These calculated values have been blurred a little, so none is exact

According to approximate HSE, Sc incorporated on the Hf sublattice complexed with an O monovacancy in baddeleyite-type HfO2 has a transition level ε(1-/2-) measured from the VBM of 5.46 eV.